Every entry in this file is a machine-learned estimate of what the listed functional would return, not a calculated or measured result. Some random noise has been added.

Modelling Cd on Ge's site next to interstitial Pt in zinc-blende SiGe (F-43m, an ordered alloy) with ML-predicted HSE, one finds that the E_bind (isolated defects minus complex) for neutral defects is about 1.9 eV.
Here the segregation energy (best interface site versus semiconductor bulk, negative values favour pile-up) for an interface between PdGe (MnP type) and Ge(001) containing an extra fluorine atom between lattice sites (remark: an idealized interface) is given by ML-predicted r²SCAN as -1.4 eV.
The ML-predicted r²SCAN+rVV10 functional places the relaxed separation work (lower of the values for leaving the impurity on the film or on the substrate) for Ga(010)/CaTiO3(001) (orthorhombic perovskite type) with 8.9e14 atoms/cm² of oxygen between film and substrate (remark: this method failed a lab check: a work of adhesion's change between two substrates) at 1.6 J m⁻².
The E_b (neutral defects, energy released on pairing) that ML-predicted HSE assigns to a pair made of In incorporated on the Si sublattice and W incorporated on the Si sublattice (In_Si–W_Si) in zinc-blende SiGe (F-43m, cubic, atomically ordered alloy) is about 0.3 eV.
For reference, the ML-predicted r²SCAN impurity-modified work of separation for an overlayer of Pd(001) on HfO2(111) (baddeleyite structure) with fluorine at 0.92 monolayer coverage at the buried interface (remark: not checked against measurements) is 0.8 J m⁻².
In this work, the binding energy (positive if they attract) (between neutral defects) for La on Sn's site next to P on Sn's site in alpha-SnO (P4/nmm) at the ML-predicted HSE level is 0.40 eV.
Evaluating the film-substrate work of separation (including relaxation, with the impurity remaining on the surface where it is more stable) for an overlayer of Ag(001) on MgF2(100) (rutile type) with oxygen at 13.1 atoms per nm² at the buried interface (remark: not checked against measurements) with ML-predicted r²SCAN gives 0.4 J m⁻².
At the ML-predicted HSE level, the binding energy (positive if they attract) (between neutral defects) for the (Fe_i–Sn_Ge) defect complex in Ge (germanium) is 0.30 eV.
